Estimates, from a fitted model

# ML-estimated band gap [eV]; ML-estimated formation enthalpy [eV per atom]; ML-estimated atomic volume Ω [Å³ per atom]; ML-estimated static dielectric constant
Rb2Cd2Hg3I8Cl4 is 2.80 -0.89 37.2 11
scandium(III) selenide is 1.52 -1.91 23.9 20
HgAg2SiS4 is 2.20 -0.42 22.0 12
Ag2MoSO3 is 2.60 -1.07 16.49 9
Y0.192La0.768FeO3 is 2.17 -2.83 12.08 30
RbPrO2 is 4.42 -2.86 18.94 15
CdS0.22Te0.78 is 1.46 -0.55 31.3 10
Sb1.89Cu0.11S3 is 1.46 -0.28 24.3 61
GeKPS5 is 2.99 -0.71 25.2 9
Cs2BaAs2S6 is 2.71 -1.08 31.2 10
Al2FeS4 is 1.93 -1.15 19.05 10
Rb0.98K0.02Ag5P2S8 is 2.55 -0.45 22.4 9
Tb2Ni3O6 is 3.17 -2.45 11.34 14
RuS1.728Se0.192 is 1.28 -0.68 15.01 17
TlAsSe1.9O0.1 is 1.41 -0.26 27.4 38
SrMgO2 is 5.78 -3.03 13.43 12
Gd3FeO6 is 3.29 -3.30 13.84 16
SnSe1.61S0.39 is 1.36 -0.45 25.2 17
HgBeSe2 is 1.71 -0.53 21.8 15
RbI0.9Cl0.1O2F2 is 4.29 -1.47 18.71 8.0
TlEuAsS3 is 1.68 -1.01 26.1 17
AlTl2InTe4 is 1.05 -0.46 31.6 25
GdKSe2 is 3.10 -1.98 29.4 12
NiC2(SeN)2 is 2.23 0.26 17.76 6.8
Ni2PH7O8 is 4.26 -1.39 8.17 6.4
Li5Al0.1Ga0.9Se4 is 3.20 -1.28 19.78 9
Hf0.95Sn0.05O2 is 5.74 -3.80 11.47 19
Ag2PtBr6 is 1.43 -0.43 27.0 8
Sn2SbS1.7Se0.3I3 is 1.57 -0.40 33.1 35
MnH0.15Ag0.85O4 is 1.17 -0.87 13.48 11
K2ZnTeSe4 is 1.79 -0.79 29.1 10
Ba0.15Cd0.85SnO3 is 3.33 -1.87 12.71 17